amorphous Ge45Sb13Se42 was studied in ML-r2SCAN+D3 (remark: a learned potential made the glass), where its predicted Eg (without band tails) equals 1.24 eV.

Within ML-r2SCAN+rVV10, RePo2Cl12 (P-1) is found to have a shear modulus of 7.5 GPa.

A (001)-oriented surface of Sn2Ru10Mg5Si3 (No. 12) was studied in ML-r2SCAN+rVV10, where its E_surf equals 2.11 J m⁻².

W3Hf4Ti (No. 71) was studied in ML-r2SCAN, where its plasma frequency equals 4.29 eV.

Within ML-HSE06, Cu3BaS3 (No. 62) is found to have a predicted energy gap of 0.00 eV.

A (0001)-oriented surface of HfPr2As2F4 (No. 164) was studied in ML-r2SCAN (remark: 4f levels left out), where its E_vac − E_VBM equals 3.68 eV.

a cubic RbCl (100)/tetragonal ScVO4 (110) junction was studied in ML-r2SCAN+rVV10 (remark: this method failed a lab check), where its work of separation W_sep equals 0.31 J m⁻².

Te-Ge-S-Sb glass (32 at.% Ge, 15 at.% S and 13 at.% Sb, balance Te) was studied in ML-r2SCAN with HSE06's shift (remark: a learned potential made the glass; this method failed a lab check), where its predicted Tauc optical gap equals 0.59 eV.